All results below come from a machine-learned surrogate that estimates what the named method would give; none is a calculation or measurement. Some random noise has been added.

Result for substitutional N adjacent to substitutional Be in Si-I, ML-predicted hybrid DFT (HSE06) level, complex binding energy (> 0 is attractive) for neutral defects: 2.3 eV.
The short answer is that the ML-predicted hybrid DFT (HSE06) binding energy for neutral pair from neutral constituents (positive if bound) for the N–Sn complex (N_Ge–Sn_Ge) in germanium (Ge) is 0.9 eV.
Note that the ML-predicted hybrid DFT (HSE06) pairing energy (energy released on pairing) for neutral defects for the Cl_Si-Bi_Si associate in elemental silicon-I is 1.4 eV.
When a B–Ag defect pair (B_i–Ag_Ge) in zinc blende Si0.5Ge0.5 (alloy with ordered site occupancy) is treated with ML-predicted hybrid DFT (HSE06), the pair binding energy for neutral pair from neutral constituents (energy cost of separating the pair) is 3.60 eV.
With exchange and correlation described by ML-predicted hybrid DFT (HSE06), the E_bind (> 0 is attractive) for neutral pair from neutral constituents for a pair made of Ca on the Si site and Mg on the Si site in zinc-blende Si0.5Ge0.5 (chemically ordered alloy) is 1.0 eV.
Evaluating the interstitial-to-cluster binding energy for the B4V complex in α-germanium after capturing one Hf atom in an interstitial position (remark: all defects neutral) with ML-predicted hybrid DFT (HSE06) gives about 5.3 eV.
If you need the interstitial detachment energy (cost of moving the added interstitial far from the cluster, all species neutral) for a single Sc interstitial bound to a vacancy with four Se on neighbouring lattice sites in Si-I, ML-predicted hybrid DFT (HSE06) gives 1.0 eV.
Our ML-predicted hybrid DFT (HSE06) estimate of the binding energy E_b (neutral defects, isolated defects minus complex) for As on Ge's site next to Bi on Ge's site in diamond-cubic Ge (Fd-3m) is 0.4 eV.
With exchange and correlation described by ML-predicted hybrid DFT (HSE06), the binding energy (positive if they attract) (between neutral defects) for Cd on Si's site next to interstitial W in zinc-blende SiGe (F-43m, an ordered alloy) is 1.37 eV.
For a pair made of Au at the Si position and S at an interstitial site in zincblende Si0.5Ge0.5 (alloy in an ordered configuration), we find the ML-predicted hybrid DFT (HSE06) binding energy (positive if they attract) (between neutral defects) to be 0.6 eV.
In ML-predicted hybrid DFT (HSE06), the Eb for neutral defects (isolated defects minus complex) associated with the complex formed by an As substitutional and an Y substitutional in diamond cubic Si is about 2.1 eV.
For a single Ga2BiV defect in α-germanium, the ML-predicted hybrid DFT (HSE06) total binding energy (energy released on assembling the neutral cluster from isolated neutral defects) is about 3.1 eV.
We report the ML-predicted hybrid DFT (HSE06) full dissociation energy (cost of separating the cluster into a vacancy and individual dopants, all neutral) for a dopant-vacancy complex of composition Al2In2V in germanium as 3.1 eV.
As for a complex of one vacancy and three S and one P on adjoining lattice sites in Si (remark: all defects neutral), the total vacancy-dopant binding energy with ML-predicted hybrid DFT (HSE06) comes out at about 9.8 eV.
Q: What is the ML-predicted hybrid DFT (HSE06) capture energy (drop in energy on adding one neutral interstitial to the neutral cluster) for one Zr atom in an interstitial position held at a complex of one vacancy and four S on adjoining lattice sites in diamond-cubic germanium? A: about 2.78 eV.
